{"compound": "tetragonal Fe3Ge4(101) surface", "space_group": "I41/a", "method": "ML-r2SCAN", "WF [eV]": 4.57}
{"compound": "Au(111)/Ni3C(10-14)", "method": "ML-r2SCAN+rVV10", "remark": "this method failed a lab check", "work of separation [J/m^2]": 3.21}